Surrogate-model predictions

Fm-3m HoAs(100) on Cmcm HfGe2(010); surrogate r2SCAN+rVV10; separation work: 1.5 J m⁻²
MgBr₂(0001) covered by PbI₂(0001) [4H polytype]; surrogate r2SCAN+rVV10; separation work: 0.2 J m⁻²
Pa(101) covered by monoclinic MoO₂(100); surrogate r2SCAN+rVV10; separation work: 4.2 J m⁻²
ZnO(101̄0) covered by VIr₃(100); surrogate r2SCAN+rVV10 (remark: this method failed a lab check: work of separation); separation work: 2.6 J m⁻²
cubic C(111) covered by hexagonal Si₃N₄(0001); surrogate r2SCAN+rVV10; separation work: 5.1 J m⁻²
Ce(111) on MoN(10−10) (δ-MoN structure); surrogate r2SCAN+rVV10 (remark: this method has passed no lab check, and failed one on pairs that react); ideal work of separation (W_sep): 3.2 J m⁻²
Fm-3m Au(110) on Pnma TcP3(100); surrogate r2SCAN+rVV10 (remark: this method failed a lab check: work of separation); separation work: 1.9 J m⁻²
Nb₄O₅(101) covered by Sc₂C(011̄1); surrogate r2SCAN+rVV10; separation work: 2.7 J m⁻²
Im-3m W(110) on P63/mmc Tb(10-10); surrogate r2SCAN+rVV10; separation work: 3.4 J m⁻²
trigonal SiO₂(101̄1) covered by Ru(0001); surrogate r2SCAN+rVV10 (remark: this method failed a lab check: work of separation); separation work: 2.4 J m⁻²
Cmc21 Cs2S3(010) on P-4m2 Ga2AsP(001) [zincblende (100)]; surrogate r2SCAN+rVV10; separation work: 0.6 J m⁻²
Pmmn Ag3Sn(001) on Cmcm VB(010); surrogate r2SCAN+rVV10; separation work: 3 J m⁻²
SrSn(001) covered by RuB₂(100); surrogate r2SCAN+rVV10; separation work: 1.8 J m⁻²
InS(100) covered by KZnF₃(100); surrogate r2SCAN+rVV10; separation work: 0.3 J m⁻²
Li(110) on RhSi(001) (FeSi structure); surrogate r2SCAN+rVV10 (remark: this method has passed no lab check, and failed one on pairs that react); ideal work of separation (W_sep): 2.3 J m⁻²
InTaO₄(111̄) covered by AuSn(101̄1); surrogate r2SCAN+rVV10 (remark: this method failed a lab check: work of separation); separation work: 0.8 J m⁻²
Zr₃Te(110) covered by Pd₄Se(100); surrogate r2SCAN+rVV10; separation work: 5.3 J m⁻²
SnF₄(001) covered by Ta₅B₆(111); surrogate r2SCAN+rVV10 (remark: this method failed a lab check: work of separation); separation work: 1.8 J m⁻²
I4/mmm SnF4(001) on I-42m Cu2ZnGeSe4(001); surrogate r2SCAN+rVV10; separation work: 0.4 J m⁻²
I4/mmm WSi2(110) on P63/mcm Ta5N6(0001); surrogate r2SCAN+rVV10; separation work: 2.9 J m⁻²
OsSb₂(010) covered by Tm(0001); surrogate r2SCAN+rVV10 (remark: this method failed a lab check: work of separation); separation work: 2.9 J m⁻²
VH₂(111) covered by HfTe₅(010); surrogate r2SCAN+rVV10; separation work: 0.4 J m⁻²
LaVO₄(010) covered by Ta₃AlC₂(0001); surrogate r2SCAN+rVV10 (remark: this method failed a lab check: work of separation); separation work: 2 J m⁻²
P42/mnm NiF2(100) on Cmmm CdUO4(010); surrogate r2SCAN+rVV10; separation work: 0.8 J m⁻²